None of the values below was calculated or measured; each is a machine-learned estimate of what the named method would yield. Some random noise has been added.

Evaluating the neutral binding energy (referenced to the two isolated neutral defects, positive if pairing is favoured) for a pair of adjacent defects in germanium comprising substitutional Pd on the Ge site and Zr at an interstitial site with estimated HSE06 gives 1.79 eV.
Estimated binding energy (energy released when two neutral defects form a neutral pair) for TiO2 (P42/mnm) containing Cl occupying one O site and Ag at an interstitial site as nearest neighbours (estimated HSE06): 0.1 eV.
For a system consisting of the Pd interstitial directly beside the N-on-O substitution in cuprite Cu2O, the estimated HSE06 neutral binding energy (referenced to the two isolated neutral defects, positive if pairing is favoured) is 1.68 eV.
When the Fe_i defect at the interface of Si(111) with an overlayer of Cr (remark: an idealized interface) is treated with estimated r2SCAN, the solute segregation energy (energy with the dopant at its preferred interface site less that with it in the semiconductor) is -3.1 eV.
The segregation energy (best interface site versus semiconductor bulk, negative values favour pile-up) obtained with estimated r2SCAN for interstitial W at the Si(001) face beneath a layer of CoAl (CsCl type) (remark: an idealized interface) is -2.8 eV.
Based on estimated r2SCAN, the interfacial dopant segregation energy for Li at an interstitial site located at the Si(110)/CoSi2 boundary (remark: an idealized interface) is estimated at about -0.5 eV.
In the estimated HSE06 description of one Sc atom in an interstitial position held at a complex of one vacancy and four N on adjoining lattice sites in Si (Fd-3m), the neutral-interstitial binding energy is 1.51 eV.
Entry for the 1NN complex of F on the Mo sublattice with the Fe adatom in monolayer MoTe2: estimated HSE06 pair binding strength (energy by which the neutral pair lies below its separate neutral constituents) = about 1.8 eV.
Going by estimated HSE06, the total binding energy (neutral cluster relative to all its separate neutral parts, positive if bound) for the C2Te2V complex in germanium should be 5.29 eV.
System: the Li-on-Si substitution with one Nb atom in an interstitial position as its nearest neighbour in SiGe (remark: all defects neutral); functional: estimated HSE06; defect-defect binding energy: 2.3 eV.
The value we adopt for the estimated HSE06 neutral binding energy (referenced to the two isolated neutral defects, positive if pairing is favoured) of a pair of adjacent defects in SiGe (F-43m) comprising a single Pt interstitial and Zr at an interstitial site is 1.3 eV.
This section concerns the 1NN complex of the Cd_Sr substitutional defect with one Na atom in an interstitial position in tetragonal SrTiO3, whose binding energy (neutral pair relative to its separate neutral parts, positive if bound) in estimated HSE06 is 1.9 eV.
With estimated HSE06, the pair binding strength (energy by which the neutral pair lies below its separate neutral constituents) for Al2O3 (R-3c) containing a single S atom replacing O and Hf on the Al sublattice as nearest neighbours is about -0.30 eV.
The interfacial dopant segregation energy that estimated r2SCAN assigns to interstitial O located at the Si(001)/amorphous CaO boundary (remark: an idealized interface; a learned potential made the glass) is -1.28 eV.
Note on Ir(111) in contact with β-YF3-type YF3(111) across an interface containing O at 5.0 atoms per nm² (remark: not checked against measurements): work of adhesion (energy per area to part the interface into relaxed surfaces, leaving the impurity where the energy is lower) with estimated r2SCAN is about 0.2 J/m2.
The neutral-pair binding energy that estimated HSE06 assigns to a single Cr interstitial directly beside B at an interstitial site in zinc-blende InP is about 2.6 eV.
Property: relaxed separation work; system: an overlayer of Ir(111) on ZnO(10-10) (wurtzite structure) with N at a coverage of 0.31 ML at the buried interface (remark: this method failed a lab check: a work of adhesion's change between two substrates); estimated r2SCAN+rVV10 value: 0.9 J/m2.
In this work, the full dissociation energy (cost of separating the cluster into a vacancy and individual dopants, all neutral) for a dopant-vacancy complex of composition Sb2AsV in silicon at the estimated HSE06 level is 5.05 eV.
